# Machine-learning estimates for materials that may not exist (not simulated directly)

According to an ML model of a dielectric-dependent hybrid + spin-orbit coupling, Sr0.5Ca0.5TiO3/BiGaO3, (001) orientation, at the in-plane lattice constant of KTaO3 (remark: this method failed a lab check) has a conduction-band edge of BiGaO3 above that of Sr0.5Ca0.5TiO3 of 0.33 eV.